Estimates for ideal, clean interfaces

TiH₂(112) deposited on PtCoO₂(011̄2) by ML-r2SCAN+rVV10 => work per unit area to separate the interface into two free surfaces 2.5 J/m^2
BaI₂(100) deposited on Cu₂WS₄(001) by ML-r2SCAN+rVV10 => work per unit area to separate the interface into two free surfaces 0.2 J/m^2
ZnF₂(100) deposited on GaSb(100) by ML-r2SCAN+rVV10 => work per unit area to separate the interface into two free surfaces 0.4 J/m^2
CuAu₃(100) deposited on Sr₂TiO₄(001) by ML-r2SCAN+rVV10 (remark: this method failed a lab check: work of separation) => work per unit area to separate the interface into two free surfaces 1 J/m^2